# Predictions of a model fitted to DFT for possibly hypothetical materials

Q: What does ML-HSE06 give for amorphous La2O3-doped SiO2 (23.5 mol% La2O3) (remark: a learned potential made the glass)?
A: The predicted band gap including tail states is 5.80 eV.

Q: What does ML-r2SCAN with HSE06's shift give for amorphous Ge18Se40Si42 (remark: a learned potential made the glass; this method failed a lab check)?
A: The predicted Tauc gap is 1.34 eV.

Q: What does ML-r2SCAN with HSE06 band edges give for Be_i in K2Be(H2P2O7)2·2H2O in P-1, no. 2 (remark: further charges may be stable)?
A: The (+/0) defect level above the top of the valence band is 4.92 eV.

Task: estimate the ML-r2SCAN result for amorphous Pb90In10 oxide (remark: a learned potential made the glass).
Answer: static dielectric constant 18.8

Q: What does ML-r2SCAN give for Co2GaB (cobalt gallium boride) in P-3m1, no. 164?
A: The predicted band gap is 0.00 eV.

Task: estimate the ML-r2SCAN+rVV10 with HSE06 band edges result for YF3 (001) (β-YF3 structure) covered by Ir (111).
Answer: n-type Schottky barrier height 5.06 eV

Q: What does ML-r2SCAN+rVV10 with HSE06 band edges give for Li2O (110) (antifluorite structure) covered by Al (111)?
A: The n-type Schottky barrier height is 2.56 eV.

Task: estimate the ML-r2SCAN result for amorphous Al2O3/Y2O3-doped SiO2 (8 mol% Al2O3 and 6.3 mol% Y2O3) (remark: a learned potential made the glass).
Answer: energy of formation (E_form) -3.03 eV per atom